This document contains no calculations or measurements, only machine-learned estimates of what each named method would give. Some random noise has been added.

ML-HSE06 pair dissociation energy (energy needed to split the neutral pair into isolated neutral defects) for bixbyite Y2O3 containing a single Nb interstitial and H occupying one O site as nearest neighbours: 1.67 eV.
The ML-HSE06 number for the complex binding energy (sum of the two neutral formation energies minus that of the neutral pair) of a vacancy left by a missing As atom immediately neighbouring one S atom in place of a host As atom in AlAs is 1.22 eV.
What does ML-HSE06 give for the pairing energy (isolated neutral defects minus neutral pair, positive if bound) of an extra Au atom between lattice sites paired with an interstitial H atom at nearest-neighbour distance in SnO (P4/nmm)? 0.4 eV.
Note that the ML-HSE06 pair binding energy (energy of the isolated neutral defects minus that of the neutral pair) for a defect pair in θ-Al2O3 with substitutional Mn on the Al site next to F at a site normally held by O is 1.6 eV.
Next is one S atom in place of a host O atom in the first coordination shell of one vanadium atom in an interstitial position in polar orthorhombic HfO2, where ML-HSE06 puts the neutral-pair binding energy at 0.4 eV.
